Sn3Ga2Sc2S5O5 (P21/c) (at 300 K) was studied in ML-DFT-r2SCAN, where its monoisotopic lattice thermal conductivity equals 2.32 W/(m·K). Rh4IrBi3In2Ta8Mg2 (Cm) was studied in ML-DFT-r2SCAN, where its formation energy equals -0.31 eV atom⁻¹. The (120) surface plane of HgCu2V4Ge2S12 (Pmn21) was studied in ML-DFT-r2SCAN, where its surface energy γ equals 0.38 J/m². amorphous Ta0.71Al0.29O2.21 was studied in ML-r²SCAN+rVV10 (remark: a learned potential made the glass), where its Young's modulus of elasticity equals 96 GPa.